README: all listed values are machine-learned estimates of what the stated method would give and should not be cited as calculations or measurements. Some random noise has been added.

Method: ML-estimated HSE06; property: association energy for neutral pair from neutral constituents (isolated defects minus complex); structure: the N_O-Clᵢ associate in α-tin(II) oxide (P4/nmm); value: 0.2 eV.
[ML-estimated HSE06] The pair binding energy (energy released on pairing) for neutral defects for the complex formed by vanadium in an interstitial position and Cu in an interstitial position in GaSb is 0.6 eV.
For a vacancy–zirconium defect pair (Vac_O–Zr_i) in ceria (cerium dioxide) (Fm-3m, no. 225), the ML-estimated HSE06 binding energy (neutral pair from neutral constituents, isolated defects minus complex) is 1.2 eV.
As for a complex of P at a site normally held by S and P substituting for W at nearest-neighbour separation in single-layer WS$_2$, the pairing energy (isolated neutral defects minus neutral pair, positive if bound) with ML-estimated HSE06 comes out at about 1.4 eV.
The ML-estimated HSE06 Eb (> 0 is attractive) for neutral defects for the O-C pair (O_i–C_i) in bixbyite indium sesquioxide (Ia-3, cubic) is 3.33 eV.
For an Al–Ta defect pair (Al_Ti–Ta_i) in anatase (O2Ti), we find the ML-estimated HSE06 association energy (isolated defects minus complex) for neutral defects to be 3.3 eV.
Applied to a vacancy–Mn defect pair (V_Ti–Mnᵢ) in anatase titanium dioxide, ML-estimated HSE06 gives the Eb (positive means attraction) for neutral defects as 6.78 eV.
With ML-estimated HSE06, the binding energy (positive if they attract) (between neutral defects) for a defect pair of a Na interstitial and a Zn interstitial (Na_i–Zn_i) in CuAu-I ordered In0.5Ga0.5As (ordered alloy) is about 0.8 eV.
Property: binding energy (positive if they attract) (between neutral defects); system: Co on Zn's site next to Pt on Zn's site in zinc-blende ZnSe (F-43m); ML-estimated HSE06 value: about 1.4 eV.
Note that the ML-estimated HSE06 binding energy (positive if they attract) (between neutral defects) for the Sc-vacancy pair (Sc<sub>i</sub>–V<sub>O</sub>) in rutile tin(IV) oxide (#136) is about 0.33 eV.
Estimated pair binding energy (neutral pair from neutral constituents, isolated defects minus complex) for interstitial B next to interstitial Zn in ceria (CeO2) (Fm-3m) (ML-estimated HSE06): -0.3 eV.
ML-estimated HSE06 predicts the complex binding energy for neutral pair from neutral constituents (positive if bound) for vanadium on Sn's site next to interstitial Zr in alpha-SnO (P4/nmm) to be -0.1 eV.
Applied to the vacancy-Ni pair (V_La–Niᵢ) in hexagonal La₂O₃ (P-3m1), ML-estimated HSE06 gives the binding energy (positive if they attract) (between neutral defects) as about 6.0 eV.
The short answer is that the ML-estimated HSE06 binding energy (positive if they attract) (between neutral defects) for substitutional Sb on the O site adjacent to substitutional Ni on the Ge site in rutile GeO$_2$ is about 2.4 eV.
The table lists the ML-estimated HSE06 neutral binding energy (referenced to the two isolated neutral defects, positive if pairing is favoured) for the Co adatom paired with the F_S substitutional defect at nearest-neighbour distance in single-layer MoS$_2$ as 1.56 eV.
In ML-estimated HSE06, the binding energy (positive if they attract) (between neutral defects) associated with the O–Ni complex (O_S–Ni_i) in zinc blende ZnS is 0.9 eV.
ML-estimated HSE06 puts the binding energy (positive if they attract) (between neutral defects) for selenium at the oxygen position next to vanadium at the titanium position in rutile titania (P42/mnm) at about 0.1 eV.
The association energy for neutral defects (positive = bound) that ML-estimated HSE06 assigns to Br substituting for Se adjacent to Ag substituting for W (Br_Se–Ag_W) in 2H-WSe2 is about 1.9 eV.
